Estimated by a model fitted to DFT

According to ML-predicted r2SCAN+rVV10, Mo₃Ga (111) [Pm-3n] deposited on HfGeO₄ (112) [I4₁/a] (remark: this method failed a lab check: work of separation) has an interfacial work of separation of 2.63 J/m².
At the ML-predicted r2SCAN+rVV10 level, I4/mcm Mo5Si3(100) on Fm-3m BaTe(100) (remark: this method failed a lab check: work of separation) shows an interfacial work of separation of 1.49 J/m².
According to ML-predicted r2SCAN+rVV10, YB₂ (10-11) [P6/mmm] deposited on Ni₃C (11-23) [R-3c] has an interfacial work of separation of 3.62 J/m².
At the ML-predicted r2SCAN+rVV10 level, TiB₂ (10-12) [P6/mmm] deposited on PdAs₂ (100) [Pa-3] shows an interfacial work of separation of 3.14 J/m².
At the ML-predicted r2SCAN+rVV10 level, TaN (11-20) [P-62m] deposited on LiBr (100) [Fm-3m] (remark: this method failed a lab check: work of separation) shows an interfacial work of separation of 0.28 J/m².
At the ML-predicted r2SCAN+rVV10 level, TbHg (111) [Pm-3m] deposited on Ti₃Ge (110) [I-4] shows an interfacial work of separation of 2.68 J/m².
At the ML-predicted r2SCAN+rVV10 level, Os(0001) on Ta2O5(111) (B-type pentoxide structure) (remark: this method failed a lab check: a work of adhesion's change between two substrates) shows an interfacial work of separation of 1.53 J/m².
At the ML-predicted r2SCAN+rVV10 level, HfTe₂ (0001) [P-3m1] deposited on Ni (100) [Fm-3m] shows an interfacial work of separation of 1.5 J/m².
At the ML-predicted r2SCAN+rVV10 level, Sc₅Si₃ (10-10) [P6₃/mcm] deposited on In (110) [I4/mmm] shows an interfacial work of separation of 2.15 J/m².
According to ML-predicted r2SCAN+rVV10, TaSi₂ (0001) [P6₄22] deposited on TlBr (110) [Pm-3m] (remark: this method failed a lab check: work of separation) has an interfacial work of separation of 0.98 J/m².
According to ML-predicted r2SCAN+rVV10, CuAl₂ (101) [I4/mcm] deposited on V (110) [Im-3m] has an interfacial work of separation of 3.69 J/m².
At the ML-predicted r2SCAN+rVV10 level, TmIn₃ (110) [Pm-3m] deposited on TaN (11-20) [P-6m2] shows an interfacial work of separation of 2.73 J/m².